## BaHfxTi1−xO3 (x = 0.5)/SrxPb1−xSnO3 (x = 0.5) heterojunction on LaInO3(001)
an ML model of a dielectric-dependent hybrid with spin–orbit coupling results
remark: this method failed a lab check
ΔE_v (BaHf0.5Ti0.5O3 relative to Sr0.5Pb0.5SnO3): -0.37 eV

## β-In0.25Ga1.75O3/β-AlGaO3 on β-AlGaO3(001)
an ML model of a dielectric-dependent hybrid with spin–orbit coupling results
remark: this method failed a lab check
ΔE_v (β-In0.25Ga1.75O3 relative to β-AlGaO3): 0.19 eV

## β-AlIn0.25Ga0.75O3/β-In0.25Ga1.75O3 on β-In0.25Ga1.75O3(001)
an ML model of a dielectric-dependent hybrid with spin–orbit coupling results
remark: this method failed a lab check
ΔE_v (β-AlIn0.25Ga0.75O3 relative to β-In0.25Ga1.75O3): -0.11 eV

## AgNbO3/BaxSr1−xTiO3 (x = 0.5) heterojunction on Sr0.5Ca0.5HfO3(001)
an ML model of a dielectric-dependent hybrid with spin–orbit coupling results
remark: this method failed a lab check
ΔE_v (AgNbO3 relative to Ba0.5Sr0.5TiO3): 0.43 eV

## La0.5Bi0.5Ga0.25Sc0.75O3/SrxPb1−xZrO3 (x = 0.5) heterojunction on SrTiO3(001)
an ML model of a dielectric-dependent hybrid with spin–orbit coupling results
remark: this method failed a lab check
ΔE_v (La0.5Bi0.5Ga0.25Sc0.75O3 relative to Sr0.5Pb0.5ZrO3): -0.10 eV

## CaHfO3/LaxBi1−xGaO3 (x = 0.5) heterojunction on KTaO3(001)
an ML model of a dielectric-dependent hybrid with spin–orbit coupling results
remark: this method failed a lab check
ΔE_v (CaHfO3 relative to La0.5Bi0.5GaO3): -1.09 eV

## β-(AlxGa1−x)2O3 (x = 0.375)/β-AlxIn1−xGaO3 (x = 0.75) heterojunction on β-Lu2O3(−201)
an ML model of a dielectric-dependent hybrid with spin–orbit coupling results
remark: this method failed a lab check
ΔE_v (β-Al0.75Ga1.25O3 relative to β-Al0.75In0.25GaO3): -0.05 eV

## β-(AlxIn1−x)2O3 (x = 0.75)/β-Al0.5In0.25Ga1.25O3 heterojunction on β-Ga2O3(−201)
an ML model of a dielectric-dependent hybrid with spin–orbit coupling results
remark: this method failed a lab check
ΔE_v (β-Al1.5In0.5O3 relative to β-Al0.5In0.25Ga1.25O3): -0.21 eV

## β-AlGaO3/β-(AlxGa1−x)2O3 (x = 0.375) heterojunction on β-In0.25Ga1.75O3(−201)
an ML model of a dielectric-dependent hybrid with spin–orbit coupling results
remark: this method failed a lab check
ΔE_v (β-AlGaO3 relative to β-Al0.75Ga1.25O3): -0.07 eV

## La0.5Bi0.5Sc0.5Y0.5O3/BaxSr1−xZrO3 (x = 0.5) heterojunction on BiInO3(001)
an ML model of a dielectric-dependent hybrid with spin–orbit coupling results
remark: this method failed a lab check
ΔE_v (La0.5Bi0.5Sc0.5Y0.5O3 relative to Ba0.5Sr0.5ZrO3): 1.11 eV

## PbZrO3/SrxPb1−xHfO3 (x = 0.5) heterojunction on PbHf0.75Sn0.25O3(001)
an ML model of a dielectric-dependent hybrid with spin–orbit coupling results
remark: this method failed a lab check
ΔE_v (PbZrO3 relative to Sr0.5Pb0.5HfO3): 0.04 eV

## NaNbO3/KTaO3 heterojunction on YAlO3(001)
an ML model of a dielectric-dependent hybrid with spin–orbit coupling results
remark: this method failed a lab check
ΔE_v (NaNbO3 relative to KTaO3): 0.07 eV

## K0.5Ag0.5Ta0.75Nb0.25O3/CaxPb1−xSnO3 (x = 0.5) heterojunction on KNb0.25Sb0.75O3(001)
an ML model of a dielectric-dependent hybrid with spin–orbit coupling results
remark: this method failed a lab check
ΔE_v (K0.5Ag0.5Ta0.75Nb0.25O3 relative to Ca0.5Pb0.5SnO3): -0.53 eV

## Sr0.5Pb0.5Ti0.75Ge0.25O3/SrSn0.25Ti0.75O3 on SrTiO3(001)
an ML model of a dielectric-dependent hybrid with spin–orbit coupling results
remark: this method failed a lab check
ΔE_v (Sr0.5Pb0.5Ti0.75Ge0.25O3 relative to SrSn0.25Ti0.75O3): 1.07 eV

## SrZr0.75Sn0.25O3/PbSnO3 on SrZrO3(001)
an ML model of a dielectric-dependent hybrid with spin–orbit coupling results
remark: this method failed a lab check
ΔE_v (SrZr0.75Sn0.25O3 relative to PbSnO3): -1.06 eV

## β-(AlxGa1−x)2O3 (x = 0.75)/β-Al1.25In0.5Ga0.25O3 heterojunction on β-Al1.25Ga0.75O3(010)
an ML model of a dielectric-dependent hybrid with spin–orbit coupling results
remark: this method failed a lab check
ΔE_v (β-Al1.5Ga0.5O3 relative to β-Al1.25In0.5Ga0.25O3): -0.07 eV